Estimated by a model fitted to DFT

According to estimated hybrid DFT (HSE06), the Si–W complex (Si_Mo–W_Mo) in molybdenite (moly disulfide) [P63/mmc, hexagonal] has a pair binding energy for Si_Mo⁻² + W_Mo⁰ ⇌ (Si_Mo–W_Mo)⁻² (positive if bound) of -0.17 eV.